Neural-network predictions for real and hypothetical materials:

When Sr3SnTi2O9 (space group P-3m1) is calculated with ML-r2SCAN, the hole mass is 1.93 m_e.